Estimates, from a fitted model

For each compound: ML-estimated enthalpy of formation [eV per atom]; ML-estimated modulus of rigidity [GPa]; ML-estimated Debye temperature [K]; ML-estimated hardness [gigapascals]
LaHTe<sub>2</sub>O<sub>7</sub>·3H<sub>2</sub>O: -1.5 19.2 310 2.42
CaSi<sub>3</sub>: -0.29 48.3 510 6.1
BiAsF<sub>6</sub>: -2.2 14.8 210 1.25
GdIO (P4/nmm): -3.0 23.7 200 3.03
Zn(BrO<sub>3</sub>)<sub>2</sub>: -0.36 14.9 240 2.47
rhombohedral NiPdS<sub>3</sub> (R-3c): -0.40 38.1 330 3.51
La<sub>2</sub>GeN<sub>2</sub>O<sub>2</sub>: -2.2 44.3 340 7.5
Ni<sub>0.97</sub>Pd<sub>0.03</sub>P<sub>2.92</sub>: -0.32 74 510 9.7